Estimated by a model fitted to DFT

Within ML-hybrid DFT (HSE06), vacancy-mediated Y diffusion on the Si sublattice in 4H-carborundum (P63mc) (1- charge state) is found to have a migration barrier of 4.58 eV. B incorporated on the Hf sublattice complexed with Mn incorporated on the Hf sublattice in monoclinic hafnium(IV) oxide was studied in ML-hybrid DFT (HSE06), where its binding energy (positive if they attract) (B_Hf(-1) + Mn_Hf(0) → B_Hf–Mn_Hf(-1)) equals 0.45 eV.